Approximate values from a learned model for possibly hypothetical materials (not calculations):

| crystal | symmetry | system | functional | IP [eV] |
|---|---|---|---|---|
| triclinic K$_{3}$Mg$_{3}$V$_{8}$ZnO$_{25}$ | P-1, no. 2 | (010) slab | ML-r2SCAN+U | 5.12 |
| Mg4ZnSe5 | Cmc21 | (510) surface | ML-r2SCAN+rVV10 | 6.43 |
| monoclinic LaBr$_{3}$ | C2/m, no. 12 | (112) slab | ML-r2SCAN+D4 | 7.41 |
| tetragonal Li$_{3}$Ga$_{3}$As$_{4}$ | I-42m, no. 121 | (100) slab | ML-r2SCAN | 4.43 |
| monoclinic CaSiAs$_{2}$S$_{6}$ | P2$_{1}$/c, no. 14 | (102) slab | ML-r2SCAN | 5.81 |
| monoclinic Ba$_{2}$CaIn$_{2}$Se$_{6}$ | C2/m, no. 12 | (201) slab | ML-r2SCAN+rVV10 | 5.27 |
| tetragonal Al$_{4}$SnAs$_{2}$Se | I-42m, no. 121 | (110) slab | ML-r2SCAN+rVV10 | 5.24 |
| triclinic La(Se$_{2}$)$_{2}$ | P-1, no. 2 | (100) slab | ML-r2SCAN | 5.42 |
| rhombohedral ScBO$_{3}$ | R-3c, no. 167 | (10-14) slab | ML-r2SCAN | 7.10 |
| monoclinic TlAlTe$_{3}$ | Cc, no. 9 | (010) slab | ML-r2SCAN | 5.04 |
| LiCa2IBr2HF | P21/m | (100) surface | ML-r2SCAN+rVV10 | 6.71 |
| Li6C2O7 | C2/c | (201) surface | ML-r2SCAN | 5.31 |